Approximate values: calculated results with some random noise added.

The pair binding energy for neutral pair from neutral constituents (positive means attraction) that approximate HSE06 assigns to the F-F pair (F<sub>i</sub>–F<sub>i</sub>) in zinc-blende SiGe (F-43m, #216, ordered alloy) (remark: F_i–F_i(0) can rearrange into a lower defect; F_i can rearrange into a lower defect) is about 1.90 eV.
Going by approximate HSE06, the pair binding energy for neutral pair from neutral constituents (positive means attraction) for the Si-N pair (Si<sub>Al</sub>–N<sub>i</sub>) in aluminum nitride (AlN) should be 3.93 eV.
For Sn on Ga's site next to interstitial O in InGaZnO4 (P2/m, an ordered alloy), the approximate HSE06 pair binding energy for neutral pair from neutral constituents (positive means attraction) is about 0.39 eV.
For the pair binding energy for neutral pair from neutral constituents (positive means attraction) for the La-Sr pair (LaZr–SrZr) in baddeleyite (ZrO<sub>2</sub>) (remark: the host may rearrange around La_Zr–Sr_Zr(0); the host may rearrange around Sr_Zr(0)), the approximate HSE06 value is about 0.77 eV.
With the approximate HSE06 functional, the pair binding energy for neutral pair from neutral constituents (positive means attraction) for the Zn-H pair (Zn<sub>Ga</sub>–H<sub>i</sub>) in gallium phosphide (GaP) works out to 2.3 eV.
The pair binding energy for neutral pair from neutral constituents (positive means attraction) for the Sr-vacancy pair (SrLa–VLa) in hexagonal La<sub>2</sub>O<sub>3</sub> (P-3m1, #164) (remark: the host may rearrange around Sr_La–v_La(0); the host may rearrange around v_La(0)), according to approximate HSE06, is 1.6 eV.
Note on the Zr-vacancy pair (ZrSc–VO) in cubic Sc<sub>2</sub>O<sub>3</sub> (Ia-3, #206): pair binding energy for neutral pair from neutral constituents (positive means attraction) with approximate HSE06 is about 0.7 eV.
For Li on Mg's site next to interstitial H in MgO (Fm-3m), the approximate HSE06 pair binding energy for neutral pair from neutral constituents (positive means attraction) is 6.42 eV.
System: Cl on O's site next to N on O's site in β-Ga2O3 (C2/m); functional: approximate HSE06; pair binding energy for neutral pair from neutral constituents (positive means attraction): 2.3 eV.
With exchange and correlation described by approximate HSE06, the pair binding energy for neutral pair from neutral constituents (positive means attraction) for the Hf-O pair (Hf<sub>Zr</sub>–O<sub>i</sub>) in baddeleyite (ZrO<sub>2</sub>) is -0.2 eV.
This section concerns the Ge-Hf pair (GeSi–HfSi) in low quartz (SiO<sub>2</sub>), whose pair binding energy for neutral pair from neutral constituents (positive means attraction) in approximate HSE06 is -0.44 eV.
For the Si-vacancy pair (SiLa–VO) in A-La<sub>2</sub>O<sub>3</sub>, approximate HSE06 gives the pair binding energy for neutral pair from neutral constituents (positive means attraction) as about 0.6 eV.
The predicted pair binding energy for neutral pair from neutral constituents (positive means attraction) for the Si-H pair (Si<sub>Zn</sub>–H<sub>i</sub>) in zinc oxide (ZnO), using approximate HSE06, is about -0.60 eV.
If you need the pair binding energy for neutral pair from neutral constituents (positive means attraction) for O on C's site next to O on C's site in C (Fd-3m), approximate HSE06 gives 4.98 eV.
For the O-O pair (OS–OS) in 2H-MoS<sub>2</sub> (P6<sub>3</sub>/mmc, #194), the pair binding energy for neutral pair from neutral constituents (positive means attraction) at the approximate HSE06 level of theory is 0.01 eV.
For the pair binding energy for neutral pair from neutral constituents (positive means attraction) for the N-Ti pair (NO–TiIn) in bixbyite In<sub>2</sub>O<sub>3</sub> (Ia-3, #206), the approximate HSE06 value is 1.70 eV.
For reference, the approximate HSE06 pair binding energy for neutral pair from neutral constituents (positive means attraction) for the C-Nb pair (CO–NbHf) in baddeleyite-type HfO<sub>2</sub> is 1.63 eV.
